Surrogate-model predictions

## orthorhombic Ag₂SeO₄(001) covered by tetragonal Nb₃B₂(100)
ML-estimated r2SCAN+rVV10 results
remark: this method failed a lab check: work of separation
W_sep: 4.21 J/m²

## Fd-3m LiGa(100) on Fm-3m AgCl(100)
ML-estimated r2SCAN+rVV10 results
remark: this method failed a lab check: work of separation
W_sep: 1.23 J/m²

## P63/mmc Ta3AlC2(0001) on P63/mmc Mg(0001)
ML-estimated r2SCAN+rVV10 results
W_sep: 3.32 J/m²

## hexagonal GaN(101̄0) covered by orthorhombic ScGe₂(010)
ML-estimated r2SCAN+rVV10 results
remark: this method failed a lab check: work of separation
W_sep: 2.08 J/m²

## monoclinic ZrSe₃(101) covered by orthorhombic YGe₃(010)
ML-estimated r2SCAN+rVV10 results
remark: this method failed a lab check: work of separation
W_sep: 2.87 J/m²

## rhombohedral InF₃(0001) covered by cubic C(111)
ML-estimated r2SCAN+rVV10 results
W_sep: 0.8 J/m²

## cubic LaSe(100) covered by TaN(101̄0) [P6̄m2]
ML-estimated r2SCAN+rVV10 results
W_sep: 1.98 J/m²

## cubic ThP(100) covered by cubic Pd₁₃Te₃(100)
ML-estimated r2SCAN+rVV10 results
W_sep: 2.78 J/m²